compound  symmetry  system  functional  remark  result
LiScCl6  P-31m  -  ML-r2SCAN+rVV10  -  electron effective mass me* along the c direction 1.89 m0
MnRu(AsO4)2  P-3  -  ML-r2SCAN meta-GGA  -  energy offset ΔE to the next same-spin valence band 0.109 eV
Ba2RuO6  P-3m1  -  ML-r2SCAN meta-GGA  -  mass density 6.00 g/cm^3
Y3Pd8Ga  R3m  -  ML-r2SCAN meta-GGA  -  σ_abs/V for a small spherical nanoparticle in water at λ = 400–700 nm 15.1 μm²/μm³
ZrScTi3V3H8  R-3m  -  ML-r2SCAN meta-GGA  -  magnetic polarization J 0.009 T
Ba5Y3O8  R-3m  -  ML-r2SCAN+rVV10  -  best-axis ρλ 21.7 ×10⁻¹⁶ Ω m²
Cr5InSnTe6Se3  P-3m1  -  ML-rev-vdW-DF2  -  total magnetic moment per atom 0.727 μ_B/atom
WMoTe2S2  Pmc21  at 300 K  ML-r2SCAN+rVV10  -  κph 24.7 W/m-K
TaNi11Bi18Ir3  I-4m2  -  ML-r2SCAN+rVV10  -  mass density 12.1 g/cm^3
AlZr2Se6  P1  -  ML-r2SCAN+rVV10  -  volume per atom 25.4 Å^3/atom
rhenium trichloride  C2/m  -  ML-PBEsol+U  -  IR intensity summed over all modes 212 km/mol
Im-3m W(111) on R-3m Bi2Te3(0001)  -  -  ML-r2SCAN+rVV10  -  dipole potential step across the interface -0.29 eV
AcTa3(TlO3)4  R3  -  ML-r2SCAN+U shifted to the HSE06 gap  -  n at 589 nm 2.45
ordered Ba1.5Sr7.5As7  P1  -  ML-r2SCAN+rVV10 shifted to the HSE06 gap  -  n at 589 nm 3.55
SrCa2Br6  C2/m  -  ML-r2SCAN+rVV10 shifted to the HSE06 gap  -  direct absorption coefficient at 589 nm 0.0 per μm
ZnNbF6  Pmn2_1  -  ML-r2SCAN meta-GGA  -  dE_g/dP -9 meV/GPa
Fr2KAs  P6_3/mmc  -  ML-r2SCAN+rVV10 shifted to the HSE06 gap  -  static index of refraction (electronic only) 2.88
Zn2ZrIn  Fm-3m  -  ML-r2SCAN meta-GGA  -  vibrational Helmholtz free energy at 100 K 19.4 meV per atom
Y5Co2Ga  I4/mcm  -  ML-r2SCAN meta-GGA  -  degree of spin polarisation at the Fermi energy -2 %
NiInPuO6  P-31c  -  ML-HSE06 hybrid DFT  -  estimated Eg (direct) 2.54 eV
Y6GaCu2  Immm  -  ML-r2SCAN meta-GGA  -  resistivity–mean free path product (ρλ) 38.9 ×10⁻¹⁶ Ω m²
C21H17AsO  P2_1  -  ML-r2SCAN+rVV10  -  DOS effective mass md* of the conduction band 6.1 m0
Nd2TiVO6  P2_1/c  -  ML-r2SCAN+rVV10  4f moments left out  total magnetic moment per atom 0.000 μ_B/atom
ordered Ca4Mg3Al0.5Ga0.5  R-3m  -  ML-r2SCAN meta-GGA  -  elastic stiffness constant C11 65 GPa